Estimated by a model fitted to DFT

- ZrSiO4 (I41/amd), Sb migration by the interstitial mechanism, zircon-type, charge +5: ML-r2SCAN migration barrier 1.92 eV
- zincblende GaSb (F-43m), interstitial C diffusion, doubly negative: ML-estimated r2SCAN migration barrier 0.78 eV
- polar orthorhombic HfO2 (Pca21), interstitial Br diffusion, triply positive: surrogate r2SCAN migration barrier 1.67 eV
- SiC (F-43m), Mg migration by the vacancy mechanism, 3C, on Si's site, paired with a vacancy of Si, charge -2: ML-r2SCAN migration barrier 4.09 eV
- zincblende GaAs (F-43m), interstitial S diffusion, doubly negative: ML-predicted r2SCAN migration barrier 1.02 eV
- rocksalt MgO (Fm-3m), V_Mg-mediated Fe_Mg diffusion, singly positive: surrogate HSE06 migration barrier 2.72 eV
- zircon-type HfSiO4 (I41/amd), interstitial Ta diffusion, triply positive: ML-estimated r2SCAN migration barrier 0.63 eV
- TiSi2 (Fddd), B migration by the vacancy mechanism, C54, on Ti's site, paired with a vacancy of Ti: estimated r2SCAN migration barrier 3.24 eV